Task: estimate the ML-r²SCAN+rVV10 result for monolayer ZrSe3 on NbS2.
Answer: ideal work of separation (unrelaxed) 0.3 J m⁻²

Task: estimate the ML-r²SCAN+rVV10 result for 1L-GeS supported on AuIn2(111).
Answer: ideal work of separation (unrelaxed) 0.6 J m⁻²

Task: estimate the ML-r²SCAN+rVV10 result for 1L-SnS2 supported on Ni(100).
Answer: ideal work of separation (unrelaxed) 5.7 J m⁻²

Q: What does ML-r²SCAN+rVV10 give for 1L-GaTe supported on Zr(0001)?
A: The ideal work of separation (unrelaxed) is 2.2 J m⁻².

Q: What does ML-r²SCAN+rVV10 give for 1L-h-BN supported on NiSi2(110)?
A: The ideal work of separation (unrelaxed) is 0.3 J m⁻².

Task: estimate the ML-r²SCAN+rVV10 result for 1L-MoSe2 supported on Rh(110).
Answer: ideal work of separation (unrelaxed) 1.6 J m⁻²

Q: What does ML-r²SCAN+rVV10 give for 1L-PtTe2 supported on In(101)?
A: The ideal work of separation (unrelaxed) is 0.6 J m⁻².

Q: What does ML-r²SCAN+rVV10 give for 1L-WSe2 supported on Ru(10-10)?
A: The ideal work of separation (unrelaxed) is 1.3 J m⁻².

Q: What does ML-r²SCAN+rVV10 give for 1L-WSi2N4 supported on Ru(10-10)?
A: The ideal work of separation (unrelaxed) is 0.6 J m⁻².

Q: What does ML-r²SCAN+rVV10 give for 1L-PbI2 supported on VSe2?
A: The ideal work of separation (unrelaxed) is 0.2 J m⁻².

Q: What does ML-r²SCAN+rVV10 give for monolayer PtS2 on Mo(111)?
A: The ideal work of separation (unrelaxed) is 4.4 J m⁻².

Task: estimate the ML-r²SCAN+rVV10 result for 1L-PtS2 supported on Os(10-10).
Answer: ideal work of separation (unrelaxed) 3.0 J m⁻²

Task: estimate the ML-r²SCAN+rVV10 result for monolayer α-In2Se3 (tetrahedral In down) on NbS2.
Answer: ideal work of separation (unrelaxed) 0.3 J m⁻²

Q: What does ML-r²SCAN+rVV10 give for 1L-PtSe2 supported on TiN(110)?
A: The ideal work of separation (unrelaxed) is 1.7 J m⁻².

Q: What does ML-r²SCAN+rVV10 give for 1L-WSSe (Se side down) supported on Tl(0001)?
A: The ideal work of separation (unrelaxed) is 0.4 J m⁻².

Q: What does ML-r²SCAN+rVV10 give for 1L-h-BN supported on PdBi2?
A: The ideal work of separation (unrelaxed) is 0.3 J m⁻².